Surrogate-model predictions

ML-HSE06 run on β-Ga2O3, nearest-neighbour pair of an interstitial C atom and Zn occupying one Ga site (remark: shallow levels aren't counted) finished: energy of the 0/-1 transition above the valence band top = 3.83 eV
surrogate HSE06 run on crystalline InGaZnO4, with Ga and Zn ordered in rows, P on Zn's site next to a vacancy of In finished: binding energy (positive if they attract) (P_Zn(+3) + v_In(-2) → P_Zn–v_In(+1)) = 2.47 eV